Estimates for ideal, clean interfaces

* film of Cd (0001) on MoSi-terminated Mo3Si (001) (A15 type): ML-predicted r2SCAN+rVV10 (remark: this method has passed no lab check, and failed one on pairs that react) work of separation 1.81 J/m²
* film of trigonal Co2AlSi2 (01-11) on CsCl-type TbMg (100): ML-predicted r2SCAN+rVV10 work of separation 3.05 J/m²
* film of tetragonal CuGaSe2 (101) on cubic Ge (110): ML-predicted r2SCAN+rVV10 work of separation 1.08 J/m²
* film of orthorhombic NiSi (001) on NaCl-type ThP (100): ML-predicted r2SCAN+rVV10 work of separation 2.09 J/m²
* P63/mmc AlTi4N3(0001) on I-42d SiO2(110): ML-predicted r2SCAN+rVV10 (remark: this method failed a lab check: work of separation) work of separation 2.88 J/m²
* film of rutile-type RuO2 (110) on tetragonal FePt (100): ML-predicted r2SCAN+rVV10 work of separation 2.8 J/m²
* film of hexagonal Be (10-10) on orthorhombic PtSi (101): ML-predicted r2SCAN+rVV10 work of separation 2.89 J/m²
* Fm-3m Ca(111) on P-3m1 Pr2O3(0001): ML-predicted r2SCAN+rVV10 (remark: this method failed a lab check: work of separation) work of separation 1.38 J/m²